A machine-learned model estimated all of the following values to approximate the stated functional; they are not calculations or measurements. Some random noise has been added.

Here the impurity-modified work of separation for the interface between Mg(0001) and YOF(0001) (rhombohedral oxyfluoride structure) containing O impurities at 6.9e14 cm⁻² (remark: this method failed a lab check: a work of adhesion's change between two substrates) is given by ML-predicted r2SCAN+rVV10 as 0.6 J/m².
When In(101) in contact with TiO2-ended SrTiO3(001) (cubic perovskite structure) across an interface containing N at 4.0 atoms per nm² (remark: not checked against measurements) is treated with ML-predicted r2SCAN, the relaxed interfacial work of separation is 0.77 J/m2.
In ML-predicted r2SCAN, the relaxed work of separation associated with an interface holding an amount of F equivalent to 1.30 ML between Tl(0001) and MgF2(101) (rutile structure) (remark: not checked against measurements) is about 0.6 J/m2.
Modelling Pb(001) on FeSi-type RhSi(110) with 11.3 atoms/nm² of Mg trapped beneath the film (remark: this method has passed no lab check, and failed one on pairs that react) with ML-predicted r2SCAN+rVV10, one finds that the relaxed adhesion energy (work per area to split the interface, minimized over which surface keeps the impurity) is about 1.25 J/m².
Result for Sn(100) deposited over 9.7e14 H atoms per square centimetre on delafossite-type PdCoO2(01-12) (remark: this method has passed no lab check, and failed one on pairs that react), ML-predicted r2SCAN+rVV10 level, work of separation after relaxation: about 1.21 J/m².
For a system consisting of the interface between Zn(0001) and orthorhombic perovskite-type LaScO3(100) containing 12.4 atoms of Cl per square nanometre (remark: not checked against measurements), the ML-predicted r2SCAN separation energy per unit area (after relaxation, impurity kept on the side that minimizes the energy) is 0.9 J/m².
ML-predicted r2SCAN interfacial work of separation for a layer of W(110) on a substrate of TiSi-ended Mn5Si3-type Ti5Si3(10-11) with 9.0e14 atoms/cm² of B sandwiched between them (remark: not checked against measurements): 4.3 J/m².
Entry for Cu(001) bonded to V-ended V2AlC(0001) (211 MAX structure) with 3.0 O atoms per square nanometre in between (remark: not checked against measurements): ML-predicted r2SCAN separation energy per unit area (after relaxation, impurity kept on the side that minimizes the energy) = about 2.6 J/m².
The work of separation (relaxed separated slabs minus the joined interface, per unit area, with the impurity on its preferred side) that ML-predicted r2SCAN+rVV10 assigns to Cu(111) in contact with Ru-ended RuSi(111) (caesium chloride structure) across an interface containing 0.47 ML of O (remark: this method has passed no lab check, and failed one on pairs that react) is 1.6 J/m².
If you need the work of separation (relaxed, with the impurity staying on whichever surface gives the lower energy) for the NiAl(110)/WSi-ended W5Si3(110) (W5Si3 structure) interface with Cl at 7.5 atoms per nm² (remark: this method has passed no lab check, and failed one on pairs that react), ML-predicted r2SCAN+rVV10 gives 0.4 J/m2.
For Au(111) on Mo-ended Mo2B(001) (CuAl2 structure) with S at a coverage of 3/4 ML between them (remark: not checked against measurements), the separation energy per unit area (after relaxation, impurity kept on the side that minimizes the energy) expected from ML-predicted r2SCAN is 0.1 J/m2.
If you need the relaxed work of separation (cost per unit area of detaching the film, with the impurity on the more favourable face) for Zr(0001) on bixbyite-type Sc2O3(110) with 5.1 N atoms per square nanometre where the two meet (remark: not checked against measurements), ML-predicted r2SCAN gives 2.04 J/m².
For SrF2(111) (fluorite structure) covered first with 1.3e15 H atoms per square centimetre and then with Sb(0001) (remark: this method failed a lab check: a work of adhesion's change between two substrates), the relaxed film-substrate work of separation at the ML-predicted r2SCAN+rVV10 level of theory is about 0.2 J/m2.
The ML-predicted r2SCAN data give the work of separation (relaxed, with the impurity staying on whichever surface gives the lower energy) for the Ag(001)/Sc2O3(110) (bixbyite structure) junction incorporating 5.9 atoms of Ti per square nanometre (remark: not checked against measurements) as 2.26 J/m².
Evaluating the work of adhesion (energy per area to part the interface into relaxed surfaces, leaving the impurity where the energy is lower) for the interface between Mo(110) and TaN-ended ε-Fe2N-type Ta2N(10-11) containing F at 0.55 monolayer coverage (remark: this method has passed no lab check, and failed one on pairs that react) with ML-predicted r2SCAN+rVV10 gives 1.05 J/m².
